# A fitted model's guesses (not first-principles results)

formula; functional; valence band offset ΔEv (positive if lower in the substrate) [eV]
hexagonal Sc₂O₂S(0001)/orthorhombic Sr₃SiO(100) heterojunction; ML-r2SCAN+rVV10 with HSE06 band edges; -3.31
tetragonal MnO₂(110)/cubic CaF₂(110) heterojunction; ML-r2SCAN+rVV10 with HSE06 band edges; 1.39
rhombohedral Bi₂Se₃(0001)/rhombohedral AgScO₂(01-12) heterojunction, coincidence cell 2; ML-r2SCAN+rVV10 with HSE06 band edges; 0.21
hexagonal BaNiO₃(10-10)/cubic Cu₂O(110) heterojunction; ML-r2SCAN+rVV10 with HSE06 band edges; -1.82
tetragonal Ba₄As₂O(101)/cubic Si(111) heterojunction; ML-r2SCAN+rVV10 with HSE06 band edges; -0.02
tetragonal BaSrTi₂O₆(100) [perovskite (110)]/cubic C(100) heterojunction; ML-r2SCAN+rVV10 with HSE06 band edges; -2.07
cubic GaP(110)/hexagonal MoTe₂(0001) heterojunction; ML-r2SCAN+rVV10 with HSE06 band edges; -0.54
tetragonal SnO(001)/rhombohedral Sb₂Te₂Se(0001) heterojunction; ML-r2SCAN+rVV10 with HSE06 band edges; 0.27
Fd-3m C(100) on Immm RbO(011); ML-r2SCAN+rVV10 with HSE06 band edges; -1.23
R-3m MgAl2Se4(0001) on C2/c SrAl4O7(100); ML-r2SCAN+rVV10 with HSE06 band edges; 1.21
rhombohedral ZnSnF₆(11-20)/cubic ScN(100) heterojunction; ML-r2SCAN+rVV10 with HSE06 band edges; -5.38
cubic CuI(111)A/cubic LiZnP(110) heterojunction; ML-r2SCAN+rVV10 with HSE06 band edges; -0.30
monoclinic ZrSe₃(001)/cubic Co₃O₄(100) heterojunction; ML-r2SCAN+rVV10 with HSE06 band edges; 1.32
orthorhombic KCuO₂(010)/orthorhombic Sr₂Ta₂O₇(010) heterojunction; ML-r2SCAN+rVV10 with HSE06 band edges; 1.05
orthorhombic YF₃(010)/tetragonal ThOS(001) heterojunction; ML-r2SCAN+rVV10 with HSE06 band edges; -4.58
cubic CoCr₂O₄(100)/Ag₂CaGeSe₄(001) (I-42m) heterojunction; ML-r2SCAN+rVV10 with HSE06 band edges; -1.24
I-4 ZnIn2Te4(100) on P3221 SiO2(10-11), fit 4; ML-r2SCAN+rVV10 with HSE06 band edges; 3.98
trigonal SnS₂(0001)/cubic CuI(100) heterojunction; ML-r2SCAN+rVV10 with HSE06 band edges; -1.68
orthorhombic Zr₃N₄(100)/trigonal CdAs₂O₆(10-10) heterojunction; ML-r2SCAN+rVV10 with HSE06 band edges; 2.87
cubic TiNiSn(110)/cubic RbI(110) heterojunction; ML-r2SCAN+rVV10 with HSE06 band edges; 3.12
P4/nmm Ba2OTe(001) on Pmc21 AlGaN2(100) [wurtzite (11-20)]; ML-r2SCAN+rVV10 with HSE06 band edges; 1.04
F-43m AlP(100) on Fm-3m LiBr(110); ML-r2SCAN+rVV10 with HSE06 band edges; 2.06
cubic IrAs₃(100)/cubic PtP₂(100) heterojunction; ML-r2SCAN+rVV10 with HSE06 band edges; 1.17
C2/m In2Ge2O7(010) on Fd-3m C(111); ML-r2SCAN+rVV10 with HSE06 band edges; -1.49